Estimated by a model fitted to DFT

- film of Al (100) on VRh3 (111): surrogate r2SCAN+rVV10 work of separation W_sep 4.28 J/m^2
- film of V (111) on CaMg2As2 (0001): surrogate r2SCAN+rVV10 (remark: this method failed a lab check: work of separation) work of separation W_sep 2.47 J/m^2
- film of KNbO3 (100) on SrHfO3 (010): surrogate r2SCAN+rVV10 work of separation W_sep 1.14 J/m^2
- film of cubic La (100) on Nb5Ge3 (110): surrogate r2SCAN+rVV10 work of separation W_sep 2.79 J/m^2
- film of monoclinic MoO2 (10-1) on MgTi2O5 (001): surrogate r2SCAN+rVV10 (remark: this method failed a lab check: work of separation) work of separation W_sep 1.84 J/m^2
- Fd-3m C(110) on Pnma YScO3(100): surrogate r2SCAN+rVV10 work of separation W_sep 1.34 J/m^2
- film of Pb (110) on TiW (110) [bcc (110)]: surrogate r2SCAN+rVV10 work of separation W_sep 2.2 J/m^2
- film of YNi2 (110) on SrGd2O4 (001): surrogate r2SCAN+rVV10 (remark: this method failed a lab check: work of separation) work of separation W_sep 1.72 J/m^2
- film of ErSb (100) on cubic HfO2 (111): surrogate r2SCAN+rVV10 (remark: this method failed a lab check: work of separation) work of separation W_sep 0.69 J/m^2
- film of RuO2 (100) on tetragonal BaTiO3 (100): surrogate r2SCAN+rVV10 (remark: this method failed a lab check: work of separation) work of separation W_sep 0.95 J/m^2
- film of TaC (100) on Bi4Te3 (01-15): surrogate r2SCAN+rVV10 (remark: this method failed a lab check: work of separation) work of separation W_sep 1 J/m^2
- film of LaPb3 (110) on Al (111): surrogate r2SCAN+rVV10 work of separation W_sep 1.32 J/m^2
- film of 4H SiC (10-10) on Cu2O (111): surrogate r2SCAN+rVV10 work of separation W_sep 2.67 J/m^2
- film of Ba (110) on Ta-terminated TaN (10−12) (tungsten carbide structure): surrogate r2SCAN+rVV10 (remark: this method has passed no lab check, and failed one on pairs that react) work of separation W_sep 1.9 J/m^2
- film of LaRh (010) on Pt3Ge2 (100): surrogate r2SCAN+rVV10 work of separation W_sep 2.88 J/m^2
- film of δ-NbN (100) on CdO (100): surrogate r2SCAN+rVV10 (remark: this method failed a lab check: work of separation) work of separation W_sep 1.53 J/m^2